crystal & theory & remark & estimated band gap E$_{g}$ including band-tail states [eV] \\
\hline
amorphous S73Al27 oxynitride with 28% N & ML-HSE06 hybrid DFT & a learned potential made the glass & 4.31 \\